Machine-learning estimates, not calculations

{"compound": "SiC", "space_group": "P63mc", "system": "S migration by the interstitial mechanism, 4H, charge -2", "method": "ML-estimated r2SCAN", "long-range migration barrier [eV]": 1.72}